# Neural-network predictions for real and hypothetical materials (not first-principles results)

* Cs2Pb2Te3 [C2/c]: ML-HSEsol estimated VBM–CBM gap 1.30 eV
* BaNi/Al2O3: ML-r2SCAN (remark: a learned potential made the glass; this method failed a lab check) effective workfunction Φ_eff 3.26 eV